I4/mmm Ba2ZrO4(001) on P21/c HfO2(10-1) | ML-r2SCAN+rVV10 with HSE06 band edges | valence band discontinuity ΔE_v (positive if higher in the film): 0.12 eV
trigonal SnSe₂(0001) grown on tetragonal ZrO₂(101) | ML-r2SCAN+rVV10 with HSE06 band edges | valence band discontinuity ΔE_v (positive if higher in the film): 1.36 eV
cubic GaAs(110) grown on cubic GaN(110) | ML-r2SCAN+rVV10 with HSE06 band edges | valence band discontinuity ΔE_v (positive if higher in the film): 1.71 eV
P21/m TiS3(001) on P42/mnm MgF2(110) | ML-r2SCAN+rVV10 with HSE06 band edges | valence band discontinuity ΔE_v (positive if higher in the film): 5.62 eV
tetragonal GeO₂(100) grown on orthorhombic Ta₃N₅(110) | ML-r2SCAN+rVV10 with HSE06 band edges | valence band discontinuity ΔE_v (positive if higher in the film): -2.30 eV
P4bm Ba2TiSi2O8(100) on F-43m ZnSe(100), fit 2 | ML-r2SCAN+rVV10 with HSE06 band edges | valence band discontinuity ΔE_v (positive if higher in the film): -3.24 eV
tetragonal KN₃(100) grown on trigonal Ge₂Sb₂Te₅(0001) | ML-r2SCAN+rVV10 with HSE06 band edges | valence band discontinuity ΔE_v (positive if higher in the film): -1.58 eV
Pnnm OsSb2(010) on I41/a AgTcO4(001) | ML-r2SCAN+rVV10 with HSE06 band edges | valence band discontinuity ΔE_v (positive if higher in the film): 1.61 eV